Task: estimate the ML-HSE06+SOC result for In0.0625Al0.625Ga0.3125N/In0.0625Ga0.9375N on ZnO(0001) (remark: this method failed a lab check).
Answer: VBO (In0.0625Al0.625Ga0.3125N − In0.0625Ga0.9375N) -0.3 eV

Q: What does ML-HSE06+SOC give for In0.8125Al0.1875P/In0.625Ga0.375As0.125P0.875 on In0.25Al0.75As(001) (remark: this method failed a lab check)?
A: The VBO (In0.8125Al0.1875P − In0.625Ga0.375As0.125P0.875) is -0.2 eV.

Task: estimate the ML-HSE06+SOC result for the GaAs/Zn0.4375Hg0.5625Se heterojunction, pseudomorphic on GaAs(110) (remark: this method failed a lab check).
Answer: VBO (GaAs − Hg0.5625Zn0.4375Se) 0.2 eV

Q: What does ML-HSE06+SOC give for the Ga0.0625In0.9375As/In0.5Ga0.5As0.4375Sb0.5625 heterojunction, pseudomorphic on InP(110) (remark: this method failed a lab check)?
A: The VBO (In0.9375Ga0.0625As − In0.5Ga0.5As0.4375Sb0.5625) is -0.5 eV.

Task: estimate the ML-HSE06+SOC result for the Mg0.75Zn0.25S/AlAs heterojunction, pseudomorphic on Zn0.6875Cd0.3125S(001) (remark: this method failed a lab check).
Answer: VBO (Zn0.25Mg0.75S − AlAs) -2.0 eV

Task: estimate the ML-HSE06+SOC result for InP0.875Sb0.125/GaSb on InP(001) (remark: this method failed a lab check).
Answer: VBO (InP0.875Sb0.125 − GaSb) -0.9 eV

Task: estimate the ML-HSE06+SOC result for the Hg0.25Zn0.625Cd0.125S/Ga0.875In0.125Sb heterojunction, pseudomorphic on GaAs(001) (remark: this method failed a lab check).
Answer: VBO (Hg0.25Zn0.625Cd0.125S − In0.125Ga0.875Sb) -2.2 eV

Task: estimate the ML-HSE06+SOC result for the Si0.0625Ge0.84375Sn0.09375/In0.0625Al0.4375Ga0.5As heterojunction, pseudomorphic on Ge(110) (remark: this method failed a lab check).
Answer: VBO (Si0.0625Ge0.84375Sn0.09375 − In0.0625Al0.4375Ga0.5As) 1.0 eV

Q: What does ML-HSE06+SOC give for Hg0.125Mg0.875Se0.0625Te0.9375/CdS0.375Te0.625 on CdTe(001) (remark: this method failed a lab check)?
A: The VBO (Hg0.125Mg0.875Se0.0625Te0.9375 − CdS0.375Te0.625) is -0.3 eV.

Q: What does ML-HSE06+SOC give for the Al0.5In0.5As/Zn0.5Cd0.5Se0.5625Te0.4375 heterojunction, pseudomorphic on InAs(110) (remark: this method failed a lab check)?
A: The VBO (In0.5Al0.5As − Zn0.5Cd0.5Se0.5625Te0.4375) is 0.3 eV.

Q: What does ML-HSE06+SOC give for the Cd0.5Zn0.5S/InP heterojunction, pseudomorphic on ZnSe(110) (remark: this method failed a lab check)?
A: The VBO (Zn0.5Cd0.5S − InP) is -1.2 eV.

Q: What does ML-HSE06+SOC give for the In0.4375Ga0.5625As0.6875P0.3125/GaP0.6875As0.3125 heterojunction, pseudomorphic on GaAs(001) (remark: this method failed a lab check)?
A: The VBO (In0.4375Ga0.5625As0.6875P0.3125 − GaAs0.3125P0.6875) is 0.2 eV.

Q: What does ML-HSE06+SOC give for the In0.0625Al0.125Ga0.8125N/Ga0.4375Al0.5625N heterojunction, pseudomorphic on GaN(10−10) (remark: this method failed a lab check)?
A: The VBO (In0.0625Al0.125Ga0.8125N − Al0.5625Ga0.4375N) is 0.3 eV.

Task: estimate the ML-HSE06+SOC result for the GaSb0.3125As0.6875/ZnTe0.5Se0.5 heterojunction, pseudomorphic on GaAs(001) (remark: this method failed a lab check).
Answer: VBO (GaAs0.6875Sb0.3125 − ZnSe0.5Te0.5) 0.7 eV

Task: estimate the ML-HSE06+SOC result for the Ga0.5625Al0.4375As/Ga0.4375Al0.5625As heterojunction, pseudomorphic on GaAs(001) (remark: this method failed a lab check).
Answer: VBO (Al0.4375Ga0.5625As − Al0.5625Ga0.4375As) 0.1 eV

Task: estimate the ML-HSE06+SOC result for the Ge0.1875Si0.8125/Si heterojunction, pseudomorphic on GaAs(110) (remark: this method failed a lab check).
Answer: VBO (Si0.8125Ge0.1875 − Si) 0.1 eV

Task: estimate the ML-HSE06+SOC result for the Ga0.8125In0.1875As/AlSb0.125As0.875 heterojunction, pseudomorphic on GaAs0.375P0.625(001) (remark: this method failed a lab check).
Answer: VBO (In0.1875Ga0.8125As − AlAs0.875Sb0.125) 0.4 eV

Task: estimate the ML-HSE06+SOC result for the GaSb0.875As0.125/ZnTe heterojunction, pseudomorphic on GaSb(110) (remark: this method failed a lab check).
Answer: VBO (GaAs0.125Sb0.875 − ZnTe) 0.8 eV

Q: What does ML-HSE06+SOC give for the Zn0.9375Mg0.0625O/Ga0.8125In0.1875N heterojunction, pseudomorphic on AlN(0001) (remark: this method failed a lab check)?
A: The VBO (Mg0.0625Zn0.9375O − In0.1875Ga0.8125N) is -0.2 eV.

Q: What does ML-HSE06+SOC give for the Ge0.84375Si0.15625/In0.75Al0.25As0.5P0.5 heterojunction, pseudomorphic on In0.25Ga0.75As(001) (remark: this method failed a lab check)?
A: The VBO (Si0.15625Ge0.84375 − In0.75Al0.25As0.5P0.5) is 0.7 eV.

Task: estimate the ML-HSE06+SOC result for the Zn0.6875Mg0.3125S0.625Te0.375/AlP heterojunction, pseudomorphic on GaP(001) (remark: this method failed a lab check).
Answer: VBO (Zn0.6875Mg0.3125S0.625Te0.375 − AlP) 0.7 eV

Q: What does ML-HSE06+SOC give for the Al0.375In0.625P/Ge0.78125Si0.21875 heterojunction, pseudomorphic on Ge(001) (remark: this method failed a lab check)?
A: The VBO (In0.625Al0.375P − Si0.21875Ge0.78125) is -1.0 eV.

Task: estimate the ML-HSE06+SOC result for the GaP0.125As0.875/Hg0.25Cd0.75S0.375Se0.625 heterojunction, pseudomorphic on GaAs(001) (remark: this method failed a lab check).
Answer: VBO (GaAs0.875P0.125 − Hg0.25Cd0.75S0.375Se0.625) 0.5 eV

Task: estimate the ML-HSE06+SOC result for the Ga0.625In0.375As/Al0.875In0.125As heterojunction, pseudomorphic on InP(001) (remark: this method failed a lab check).
Answer: VBO (In0.375Ga0.625As − In0.125Al0.875As) 0.4 eV